Estimated by a model fitted to DFT

surrogate HSE06 gives Mo substituting for W directly beside a single Te atom replacing Se in 2H-WSe2 a charge-conserving binding energy for Mo_W(0) + Te_Se(0) → Mo_W–Te_Se(0) of -0.1 eV.

surrogate HSE06 predicts that a K interstitial defect paired with a vanadium interstitial defect in silicon has an association energy for Kᵢ⁺ + vanadiumᵢ⁰ + e⁻ ⇌ (Kᵢ-vanadiumᵢ)⁰ (positive means attraction) of 0.5 eV.

estimated HSE06 gives Sn on the Al sublattice in the first coordination shell of As on the N sublattice in wurtzite AlN (remark: shallow levels aren't counted) a transition level for +2/+1 relative to the VBM of 0.59 eV.

ML-predicted HSE06 predicts that the nearest-neighbour configuration of substitutional In on the Zr site and Ga substituting for Hf in HfZrO4 (Pc) (an ordered alloy) (remark: shallow levels aren't counted) has a transition level above valence band (0/-2) of 1.17 eV.

ML-estimated HSE06 gives the nearest-neighbour configuration of one Ti atom in place of a host In atom and N at a site normally held by O in bixbyite In2O3 (Ia-3) (remark: shallow levels aren't counted) a +2/0 charge-state transition energy above the VBM of 1.52 eV.

ML-predicted r2SCAN predicts that P_Al + V_Al complex in charge state -1 in Al2O3 (C2/m) (θ-phase) has a rate-limiting migration barrier of 3.57 eV.

ML-predicted HSE06 predicts that the Sc_Ga substitutional defect directly beside the Ni_i defect in β-Ga2O3 has an association energy for Sc_Ga(0) + Ni_i(+2) → Sc_Ga–Ni_i(+2) of 0.05 eV.

estimated HSE06 gives a Si_Ga substitution next to an indium vacancy in InGaZnO4 (P2/m) (an ordered alloy) a complex binding energy for total charge -2 of 1.06 eV.

ML-predicted HSE06 gives one Ni atom in an interstitial position directly beside interstitial Li in hexagonal GaN (remark: shallow levels aren't counted) a charge transition level (+3/+2) below the conduction band minimum of 2.88 eV.

surrogate HSE06 predicts that a complex of Zn substituting for Ga and interstitial Cr in zinc-blende GaP (F-43m) (remark: shallow levels aren't counted) has a thermodynamic +1/0 level above the valence band of 0.61 eV.

surrogate r2SCAN gives interstitial Cd atoms carrying total charge +2 in GaSb (F-43m) (zinc-blende) a hopping barrier for long-range diffusion of 0.55 eV.

ML-predicted HSE06 predicts that K substituting for Ge adjacent to a single La atom replacing Ge in rutile GeO2 has a complex binding energy with E_F at mid-gap of 0.42 eV.